Machine-learning estimates, not calculations

formula	method	remark	work of separation [J/m2]
NaAlF4(010) (Cmcm)/OsSb2(110) (Pnnm) junction	ML-r2SCAN+rVV10	-	0.25
Sr-terminated SrZrO3(101) with a Ce(111) overlayer	ML-r2SCAN+rVV10	this method failed a lab check: a work of adhesion's change between two substrates	1.27
Au(100) (Fm-3m)/LiCoO2(10-14) (R-3m) junction	ML-r2SCAN+rVV10	this method failed a lab check: work of separation	1.08
Fm-3m ZrO2(110) on Immm RbO(001)	ML-r2SCAN+rVV10	-	0.23
Mo2C(101) (Pbcn)/KYS2(0001) (R-3m) junction	ML-r2SCAN+rVV10	this method failed a lab check: work of separation	0.52
RhSi(001) with a Cr(110) overlayer	ML-r2SCAN+rVV10	this method has passed no lab check, and failed one on pairs that react	3.84
TiRu(110) (Pm-3m)/AlF3(0001) (R-3c) junction	ML-r2SCAN+rVV10	this method failed a lab check: work of separation	1.52
HfRu(100) (Pm-3m)/CuS(0001) (P6_3/mmc) junction	ML-r2SCAN+rVV10	-	4.72
ZrSi2(010) (Cmcm)/Ba3SiO5(001) (I4/mcm) junction	ML-r2SCAN+rVV10	this method failed a lab check: work of separation	1.33
NbIr(100) (P4/mmm)/MoO3(100) (Pnma) junction	ML-r2SCAN+rVV10	this method failed a lab check: work of separation	3.43
Cu2ZnGeSe4(101) (I-42m)/CaMg2N2(10-11) (P-3m1) junction	ML-r2SCAN+rVV10	-	0.77
BaZrO3(100) (Pm-3m)/YF3(010) (Pnma) junction	ML-r2SCAN+rVV10	-	0.66
RuO2(100) (P4_2/mnm)/Cu2SiS3(010) (Cc) junction	ML-r2SCAN+rVV10	this method failed a lab check: work of separation	1.09
Fm-3m TaC(100) on Fd-3m LaMg2(111)	ML-r2SCAN+rVV10	-	2.09
TaN(11-20) (P-6m2)/SiO2(001) (P4_12_12) junction	ML-r2SCAN+rVV10	this method failed a lab check: work of separation	2.67
P-3m1 Ta2C(0001) on P63/mmc Ta4AlC3(0001)	ML-r2SCAN+rVV10	-	6.45